Estimated by a model fitted to DFT

When zirconium monosilicide (010) grown on Sr3Ti2O7 (001) is calculated with surrogate r2SCAN+rVV10 (remark: this method failed a lab check: work of separation), the work of separation (WoS) is 1.3 J m-2.

When P21/m Nb2Se3(10-1) on P-6m2 NbN(10-10) is calculated with surrogate r2SCAN+rVV10, the work of separation (WoS) is 0.4 J m-2.

We ran surrogate r2SCAN+rVV10 on chromium aluminum carbide (10-10) grown on calcium selenide (100) (remark: this method failed a lab check: work of separation) and found that its work of separation (WoS) is 0.5 J m-2.

When HfIr3 (111) grown on iron diphosphide (001) is calculated with surrogate r2SCAN+rVV10 (remark: this method failed a lab check: work of separation), the work of separation (WoS) is 4.5 J m-2.

When Ti3InN (100) grown on cadmium tin phosphide (110) is calculated with surrogate r2SCAN+rVV10 (remark: this method failed a lab check: work of separation), the work of separation (WoS) is 2.6 J m-2.

When Ba3SnO (110) grown on cobalt aluminide (100) is calculated with surrogate r2SCAN+rVV10, the work of separation (WoS) is 2 J m-2.

We ran surrogate r2SCAN+rVV10 on Pm-3m TiRe(111) on P63/mmc AuSn(0001) and found that its work of separation (WoS) is 4.4 J m-2.

We ran surrogate r2SCAN+rVV10 on sodium (100) grown on nickel nitride (10-11) and found that its work of separation (WoS) is 1.6 J m-2.

When Ti3AlN (110) grown on osmium monosilicide (110) is calculated with surrogate r2SCAN+rVV10 (remark: this method failed a lab check: work of separation), the work of separation (WoS) is 5.1 J m-2.

We ran surrogate r2SCAN+rVV10 on Cc Cu2GeS3(010) on R-3c Ba3W2O9(01-12) and found that its work of separation (WoS) is 0.7 J m-2.

We ran surrogate r2SCAN+rVV10 on Ti3AlC (110) grown on tantalum dioxide (110) and found that its work of separation (WoS) is 3.6 J m-2.

When I4/m Nb5Te4(100) on P63/mmc Cr2AlC(0001) is calculated with surrogate r2SCAN+rVV10, the work of separation (WoS) is 1.6 J m-2.